Formula & Theory & Remark & ε(0) \\
\hline
Si$_{0.5}$Al$_{0.28}$Y$_{0.18}$B$_{0.04}$O$_{1.75}$ glass & ML-r²SCAN & a learned potential made the glass & 7.10 \\
amorphous Al38La34Ca19Y9 oxide & ML-r²SCAN & a learned potential made the glass & 16.2 \\
Ga$_{0.25}$Pb$_{0.06}$As$_{0.23}$Te$_{0.46}$ glass & ML-r²SCAN & a learned potential made the glass & 20.6 \\
amorphous In51Au33Mg16 oxide & ML-r²SCAN & a learned potential made the glass & 15.5 \\
Ge$_{0.6}$Sb$_{0.15}$Te$_{0.25}$ glass & ML-r²SCAN & a learned potential made the glass & 29.7 \\
Zr$_{0.27}$As$_{0.46}$Te$_{0.08}$S$_{0.19}$ glass & ML-r²SCAN & a learned potential made the glass & 20.9 \\
Bi$_{0.91}$Si$_{0.09}$O$_{1.545}$ glass & ML-r²SCAN & a learned potential made the glass & 24.7 \\
amorphous Sr84Zr10Nb6 oxide & ML-r²SCAN & a learned potential made the glass & 14.8 \\
amorphous Sn59Al33In8 oxide & ML-r²SCAN & a learned potential made the glass & 13.1 \\
amorphous Fe54Al21Hf15Nb10 oxide & ML-r²SCAN & a learned potential made the glass & 15.4 \\
amorphous Sb50Zn50 oxide & ML-r²SCAN & a learned potential made the glass & 14.6 \\
Hf$_{0.46}$Ge$_{0.32}$Si$_{0.12}$Zr$_{0.1}$O$_{2}$ glass & ML-r²SCAN & a learned potential made the glass & 12.6 \\
SiLaO$_{x}$N$_{y}$ glass (Si:La = 70:30, O:N = 34:66) & ML-r²SCAN & a learned potential made the glass & 14.2 \\
Ga$_{0.92}$Sr$_{0.08}$O$_{1.46}$ glass & ML-r²SCAN & a learned potential made the glass & 11.2 \\
amorphous Ta62Te19Ti19 oxide & ML-r²SCAN & a learned potential made the glass & 20.8 \\
Al$_{0.48}$Y$_{0.38}$Si$_{0.14}$O$_{1.57}$ glass & ML-r²SCAN & a learned potential made the glass & 11.4 \\
amorphous B78Si22 oxynitride with 53% N & ML-r²SCAN & a learned potential made the glass & 4.82 \\
Zr$_{0.82}$H$_{0.18}$ glass (mass density 2.066 g cm⁻³) & ML-r²SCAN & a learned potential made the glass & 16.4 \\
Ge$_{0.69}$Al$_{0.31}$O$_{1.845}$ glass & ML-r²SCAN & a learned potential made the glass & 6.91 \\
Sn$_{0.39}$Se$_{0.38}$S$_{0.23}$ glass & ML-r²SCAN & a learned potential made the glass & 26.0 \\
W$_{0.47}$Hf$_{0.2}$Y$_{0.18}$Si$_{0.15}$O$_{2.38}$ glass & ML-r²SCAN & a learned potential made the glass & 10.7 \\
Ba$_{0.64}$Si$_{0.36}$O$_{1.36}$ glass & ML-r²SCAN & a learned potential made the glass & 13.0 \\
B$_{0.88}$Y$_{0.12}$O$_{1.5}$ glass & ML-r²SCAN & a learned potential made the glass & 5.40 \\
amorphous Zr63Ti22Si10Hf5 oxide & ML-r²SCAN & a learned potential made the glass & 21.6 \\